Learned estimates of DFT results for possibly hypothetical materials

Sc4GaSiAg9Au (space group I-4m2)
functional: ML-r²SCAN
CIELAB lightness L*: 78

AlCa3O9Sb2 (space group P-3m1)
functional: ML-r²SCAN
CIELAB lightness L*: 35

Sr2Pd3Ag4 (space group Fmmm)
functional: ML-r²SCAN
CIELAB lightness L*: 79

BaSi3Zn4 (space group P4/mmm)
functional: ML-r²SCAN
CIELAB lightness L*: 78

La2Y3AuIn4 (space group P-4m2)
functional: ML-r²SCAN
CIELAB lightness L*: 79

Gd12Ir4Re9Si3 (space group P1)
functional: ML-r²SCAN
CIELAB lightness L*: 77

C14 HoOs2
functional: ML-r²SCAN
CIELAB lightness L*: 83

Ag8Ga4La (space group I4/mmm)
functional: ML-r²SCAN
CIELAB lightness L*: 86

Mg3V8Au7 (space group C2/m)
functional: ML-r²SCAN
CIELAB lightness L*: 80

Cu3MnPd2Zn3 (space group P-62m)
functional: ML-r²SCAN
CIELAB lightness L*: 82

Lu3SnTe2 (space group C2/m)
functional: ML-r2SCAN+rVV10
CIELAB lightness L*: 67

Ba4Al8Pd3Au9 (space group I4/mmm)
functional: ML-r²SCAN
CIELAB lightness L*: 82

As2CaCu3 (space group C2/m)
functional: ML-r²SCAN
CIELAB lightness L*: 72

PrNi2Si (space group Pnma)
functional: ML-r²SCAN
CIELAB lightness L*: 79

RhRuScY (space group F-43m)
functional: ML-r²SCAN
CIELAB lightness L*: 72

Ag2TeO (space group R-3m)
functional: ML-r²SCAN
CIELAB lightness L*: 66

Ga2MgNi3 (space group P4/mmm)
functional: ML-r²SCAN
CIELAB lightness L*: 73

AlLaZn2 (space group Cmcm)
functional: ML-r²SCAN
CIELAB lightness L*: 83

Cu2Bi4Te (space group R-3m)
functional: ML-r2SCAN+rVV10
CIELAB lightness L*: 88

Ga2GePd3Si (space group Imm2)
functional: ML-r²SCAN
CIELAB lightness L*: 80

C3Sc2Y2 (space group C2/m)
functional: ML-r²SCAN
CIELAB lightness L*: 68

MnPd2Zn3 (space group P4/mmm)
functional: ML-r²SCAN
CIELAB lightness L*: 81

As5SbSc6SiTe3 (space group I-4)
functional: ML-r²SCAN
CIELAB lightness L*: 70

Al2MnMo (space group Fm-3m)
functional: ML-r²SCAN
CIELAB lightness L*: 76